Estimates from a network trained on simulations (not simulated directly):

According to ML-HSE06 + SOC, the junction between AlAs<sub>0.5</sub>P<sub>0.5</sub> and In<sub>0.0625</sub>Al<sub>0.9375</sub>P on a (001) Si<sub>0.375</sub>Ge<sub>0.625</sub> substrate (remark: this method failed a lab check) has an electron barrier from the first layer into the second of -0.14 eV.
At the ML-r²SCAN level, BaNi<sub>2</sub>Sb<sub>2</sub> [I4/mmm, #139] shows a shear modulus of 27.4 GPa.